Surrogate-model predictions

Crystal & Symmetry & System & Theory & Migration barrier [eV] \\
\hline
silicon carbide & #186 & diffusion of the Hf$_\text{Si}$-Vac$_\text{Si}$ complex, 4H, -2 charge state & estimated r²SCAN & 3.56 \\